Approximate values: calculated results with some random noise added.

As for Mo with Ir in solid solution (550 K), the GB segregation energy at the energetically preferred site with approximate DFT (r2SCAN) comes out at -1.49 eV.
The GB segregation energy at the energetically preferred site obtained with approximate DFT (r2SCAN) for Cu with Nb in solid solution (500 K) is -0.6 eV.
The predicted GB segregation energy at the energetically preferred site for Ta with Y in solid solution (400 K), using approximate DFT (r2SCAN), is -1.70 eV.
Density functional theory with approximate DFT (r2SCAN) puts the GB segregation energy at the energetically preferred site for Mo with Hg in solid solution (650 K) at about -1.40 eV.
Within approximate DFT (r2SCAN), the GB segregation energy at the energetically preferred site for Al with Sb in solid solution (400 K) comes to about -1.3 eV.
The approximate DFT (r2SCAN) number for the GB segregation energy at the energetically preferred site of W with Re in solid solution (400 K) is about -0.8 eV.
In the approximate DFT (r2SCAN) description of Nb in Pt at 400 K, the GB segregation energy at the energetically preferred site is about 0.03 eV.
With the approximate DFT (r2SCAN) functional, the GB segregation energy at the energetically preferred site for Ni with Ag in solid solution (700 K) works out to about -0.9 eV.
The table lists the approximate DFT (r2SCAN) GB segregation energy at the energetically preferred site for O in Co at 750 K as about -1.50 eV.
The approximate DFT (r2SCAN) data give the GB segregation energy at the energetically preferred site for Mo with Fe in solid solution (800 K) as about -0.83 eV.
System: Ta in Mo at 650 K; functional: approximate DFT (r2SCAN); GB segregation energy at the energetically preferred site: -0.2 eV.
